Machine-learning estimates for known or invented materials (not simulated directly)

Calculations on Mg_In in orthorhombic InAlN2 [Pna2_1, no. 33] with ML-DD-RSH-CAM (remark: further charges may be stable) yield a transition level above valence band (0/-1) of 0.83 eV.